Surrogate-model predictions (not simulated directly).

| crystal | symmetry | case | theory | remark | energy of defect formation with the Fermi level at the gap centre [eV] |
|---|---|---|---|---|---|
| K2US4 | I4/mmm | F on S's site, in the growth that favours it most | ML-r2SCAN with HSE06 band edges | further charges may be stable | 0.15 |
| SbAsSe3 | Pnma, orthorhombic | vacancy on the As sublattice, in the growth regime where the defect forms most readily | ML-r2SCAN+rVV10 with HSE06 band edges | further charges may be stable | 0.25 |